Output of a DFT surrogate for materials that may not exist

1. trigonal Mg6Ti8N9 (P-3m1, trigonal): ML-r²SCAN ρ(300 K) 35 uOhm cm